O7 Pd1 Pr2 Sn1 [Imma, #74] by ML-PBE0 (remark: without LO-TO splitting) → highest phonon wavenumber at q = 0 (without LO–TO splitting) 693 cm⁻¹
In0.6875Ga0.3125As/In0.25Al0.25Ga0.5As on In0.5Al0.5Sb(001) by ML-HSE06 + SOC (remark: this method failed a lab check) → conduction-band edge of In0.25Al0.25Ga0.5As above that of In0.6875Ga0.3125As 0.33 eV